Rough figures, taken from calculations and perturbed at random.

The approximate HSE06 hybrid DFT data give the metastable (+/0) defect level below the bottom of the conduction band for Nb at the Hf position neighboring the O self-interstitial (Nb_{Hf}–O_{i}) in m-hafnium oxide (remark: Nb_Hf–O_i(+1) is lower with its parts further apart) as 3.18 eV.
For Ba at the Hf position neighboring F at the O position (BaHf–FO) in baddeleyite-type hafnium oxide (remark: the host may rearrange around Ba_Hf–F_O(+1)), approximate HSE06 hybrid DFT gives the metastable (+/0) defect level below the bottom of the conduction band as 4.35 eV.
Applied to S at the O position neighboring an O-site vacancy (SO–VO) in β-gallium oxide (C2/m, #12), approximate HSE06 hybrid DFT gives the metastable (+/0) defect level below the bottom of the conduction band as about 1.8 eV.
With exchange and correlation described by approximate HSE06 hybrid DFT, the metastable (2-/3-) defect level below the bottom of the conduction band for Mg at the Hf position neighboring Y at the Hf position (MgHf–YHf) in HfZrO4 (HZO) (Pc, #7, ordered alloy) (remark: Mg_Hf–Y_Hf(-3) can rearrange into a lower defect; Mg_Hf–Y_Hf can rearrange into a lower defect) is about 4.5 eV.
The approximate HSE06 hybrid DFT functional places the metastable (-/2-) defect level below the bottom of the conduction band for Al at the Y position neighboring Ge at the Y position (AlY–GeY) in C-type yttrium oxide at 0.19 eV.
